Estimates for ideal, clean interfaces

With ML-r2SCAN+rVV10, we obtain for the Pm-3m HoTl(100)/I4/mmm TiAl3(101) interface an interface separation energy of 2.9 J m⁻².

With ML-r2SCAN+rVV10, we obtain for the P63/mmc La(0001)/Pmc21 InGaN2(110) [wurtzite (10-10)] interface (remark: this method failed a lab check: work of separation) an interface separation energy of 2.8 J m⁻².

With ML-r2SCAN+rVV10, we obtain for the Pnma ThSe2(101)/C2/c SrGa4O7(100) interface an interface separation energy of 1.2 J m⁻².

With ML-r2SCAN+rVV10, we obtain for the I4/mmm In(101)/P4/mbm Nb3B2(111) interface an interface separation energy of 2.8 J m⁻².